rhombohedral Mg₂AlNbO₆ (space group R3, rhombohedral) was studied in ML-r2SCAN, where its effective mass of holes equals 3.1 m_0.
Within ML-r2SCAN, orthorhombic ZrBi₂AsO₇ (space group Pna2₁, orthorhombic) is found to have an effective mass of holes of 3 m_0.